- BaTiO$_3$/Ca$_{0.5}$Ba$_{0.5}$TiO$_3$ heterostructure on KTa$_{0.25}$Nb$_{0.75}$O$_3$(001): an ML model of a dielectric-dependent hybrid with spin–orbit coupling (remark: this method failed a lab check) E$_v$(BaTiO$_3$) - E$_v$(Ba$_{0.5}$Ca$_{0.5}$TiO$_3$) 0.09 eV
- LaGa$_{0.75}$Al$_{0.25}$O$_3$/KTaO$_3$ heterostructure on NdGaO$_3$(001): an ML model of a dielectric-dependent hybrid with spin–orbit coupling (remark: this method failed a lab check) E$_v$(LaAl$_{0.25}$Ga$_{0.75}$O$_3$) - E$_v$(KTaO$_3$) 0.20 eV
- PbTi$_{0.25}$Zr$_{0.75}$O$_3$/NaSb$_{0.5}$Ta$_{0.5}$O$_3$ heterostructure on NaSbO$_3$(001): an ML model of a dielectric-dependent hybrid with spin–orbit coupling (remark: this method failed a lab check) E$_v$(PbZr$_{0.75}$Ti$_{0.25}$O$_3$) - E$_v$(NaTa$_{0.5}$Sb$_{0.5}$O$_3$) 1.89 eV
- Ba0.5Ca0.5HfO3/BaSn0.5Ge0.5O3 on PbSnO3(001): an ML model of a dielectric-dependent hybrid with spin–orbit coupling (remark: this method failed a lab check) E$_v$(Ba$_{0.5}$Ca$_{0.5}$HfO$_3$) - E$_v$(BaSn$_{0.5}$Ge$_{0.5}$O$_3$) -0.33 eV
- PbZr0.25Ti0.75O3/Sr0.5Ca0.5ZrO3 on Ba0.5Ca0.5HfO3(001): an ML model of a dielectric-dependent hybrid with spin–orbit coupling (remark: this method failed a lab check) E$_v$(PbZr$_{0.25}$Ti$_{0.75}$O$_3$) - E$_v$(Sr$_{0.5}$Ca$_{0.5}$ZrO$_3$) 1.43 eV
- β-Ga$_{1.25}$Al$_{0.75}$O$_3$/β-AlGaO$_3$ heterostructure on β-Al$_{0.5}$In$_{0.25}$Ga$_{1.25}$O$_3$(001): an ML model of a dielectric-dependent hybrid with spin–orbit coupling (remark: this method failed a lab check) E$_v$(β-Al$_{0.75}$Ga$_{1.25}$O$_3$) - E$_v$(β-AlGaO$_3$) 0.06 eV
- SrSn$_{0.25}$Zr$_{0.75}$O$_3$/SrSnO$_3$ heterostructure on SrTiO$_3$(001): an ML model of a dielectric-dependent hybrid with spin–orbit coupling (remark: this method failed a lab check) E$_v$(SrZr$_{0.75}$Sn$_{0.25}$O$_3$) - E$_v$(SrSnO$_3$) 0.22 eV
- LaGaO$_3$/AgNb$_{0.75}$Ta$_{0.25}$O$_3$ heterostructure on LaScO$_3$(001): an ML model of a dielectric-dependent hybrid with spin–orbit coupling (remark: this method failed a lab check) E$_v$(LaGaO$_3$) - E$_v$(AgTa$_{0.25}$Nb$_{0.75}$O$_3$) -0.72 eV